Properties predicted by machine learning for materials that may not exist.

Task: estimate the ML-r2SCAN result for Tb4HfGa15 [R-3m].
Answer: least unscreened plasma energy over polarisations 4.20 eV

Q: What does ML-r2SCAN give for RhNi2In4 [I4/mmm]?
A: The least unscreened plasma energy over polarisations is 5.26 eV.

Q: What does ML-r2SCAN give for Cr₂VN [#63]?
A: The least unscreened plasma energy over polarisations is 2.03 eV.

Q: What does ML-r2SCAN give for GaIn₅Mg₆ [#65]?
A: The least unscreened plasma energy over polarisations is 8.41 eV.